Properties predicted by machine learning for materials that may not exist.

ML-r2SCAN with HSE06 band edges run on Na3SbO3 in I-43m, Ce on Na's site, in the growth that favours it most (remark: further charges may be stable) finished: formation energy with Fermi level in mid gap = 2.9 eV
ML-r2SCAN run on Ca2Zr5O12 in P-1, (112) surface finished: adsorption energy of COOH by r2SCAN = 0.1 eV